## (011)-oriented Gd$_{2}$Co$_{2}$Al surface [No. 71]
ML-r2SCAN results
work function: 3.0 eV

## (01$\bar{1}$8)-oriented BaTiHf$_{2}$N$_{4}$ surface [No. 166]
ML-r2SCAN results
work function: 1.8 eV

## (112)-oriented Li$_{3}$In$_{3}$Sn$_{5}$ surface [No. 132]
ML-r2SCAN+rVV10 results
work function: 3.9 eV

## Tc2MnB [Cmcm], (112) surface
ML-r2SCAN results
work function: 4.6 eV

## (101)-oriented CoNi$_{2}$ surface [No. 71]
ML-r2SCAN results
work function: 5.0 eV

## (221)-oriented YAgAs$_{6}$ surface [No. 123]
ML-r2SCAN results
work function: 4.5 eV

## BaSrAl4 [Imm2], (101) surface
ML-r2SCAN results
work function: 2.4 eV

## (103)-oriented Zr$_{3}$Se$_{5}$ surface [No. 70]
ML-r2SCAN results
work function: 4.3 eV